Ba4Cd2SnF16 (P3_121, no. 152), at T = 300 K by ML-r²SCAN+U => isochoric heat capacity 2.32 MJ/(m³ K)
TeAs2 (P2_12_12_1, no. 19), at T = 300 K by ML-r²SCAN => isochoric heat capacity 1.37 MJ/(m³ K)
LaMgAlS4 (Imma), at 300 K by ML-r²SCAN => isochoric heat capacity 1.64 MJ/(m³ K)
BiAsSe3 (P2_1/m, no. 11), at T = 300 K by ML-r²SCAN+rVV10 => isochoric heat capacity 1.47 MJ/(m³ K)
YSnSe3 (P2_1/c, no. 14), at T = 300 K by ML-r²SCAN => isochoric heat capacity 1.46 MJ/(m³ K)
PbSO4 (P2_1/c, no. 14), at T = 300 K by ML-r²SCAN => isochoric heat capacity 2.05 MJ/(m³ K)
MgGe2O5 (P-1), at 300 K by ML-r²SCAN => isochoric heat capacity 2.90 MJ/(m³ K)
TiZrSnO6 (P4_2nm, no. 102), at T = 300 K by ML-r²SCAN+U => isochoric heat capacity 2.67 MJ/(m³ K)
CaBiAgTe3 (P21/m), at 300 K by ML-r²SCAN+rVV10 => isochoric heat capacity 1.31 MJ/(m³ K)
Be4TiP4 (P-43n, no. 218), at T = 300 K by ML-r²SCAN+rVV10 => isochoric heat capacity 2.22 MJ/(m³ K)
Na4SrSi2Te6 (C2), at 300 K by ML-r²SCAN+rVV10 => isochoric heat capacity 1.25 MJ/(m³ K)
Zn5Te4S (Cm, no. 8), at T = 300 K by ML-r²SCAN+rVV10 => isochoric heat capacity 1.49 MJ/(m³ K)
KBe2P3O10 (C2/c, no. 15), at T = 300 K by ML-r²SCAN => isochoric heat capacity 1.95 MJ/(m³ K)
AlRhSe3 (C2/m), at 300 K by ML-r²SCAN => isochoric heat capacity 1.69 MJ/(m³ K)
Cu2CaSiSe4 (Pmn2_1, no. 31), at T = 300 K by ML-r²SCAN => isochoric heat capacity 1.68 MJ/(m³ K)
TaVAsIrO8 (C2/c, no. 15), at T = 300 K by ML-r²SCAN+U => isochoric heat capacity 2.68 MJ/(m³ K)
La3InS6 (P2/m, no. 10), at T = 300 K by ML-r²SCAN => isochoric heat capacity 1.54 MJ/(m³ K)
Cu2BeGeTe4 (I-4), at 300 K by ML-r²SCAN+rVV10 => isochoric heat capacity 1.52 MJ/(m³ K)
cubic LiZnSb, at T = 300 K by ML-r²SCAN+rVV10 => isochoric heat capacity 1.85 MJ/(m³ K)
Ba2SrWO6 (C2/m, no. 12), at T = 300 K by ML-r²SCAN => isochoric heat capacity 2.17 MJ/(m³ K)
MgZnSn2As4 (I-4, no. 82), at T = 300 K by ML-r²SCAN => isochoric heat capacity 1.47 MJ/(m³ K)
Pr2O2(CBr2) (P-1), at 300 K by ML-r²SCAN => isochoric heat capacity 1.50 MJ/(m³ K)
Ba4TiP4 (P-43n, no. 218), at T = 300 K by ML-r²SCAN+rVV10 => isochoric heat capacity 1.22 MJ/(m³ K)
Ru2HfAs (Fm-3m), at 300 K by ML-r²SCAN => isochoric heat capacity 2.58 MJ/(m³ K)